formula & symmetry & functional & predicted smallest same-k valence-to-conduction gap with SOC [eV] \\
\hline
LaWN$_{3}$ & P2$_{1}$/m & ML-HSE06 & 2.3 \\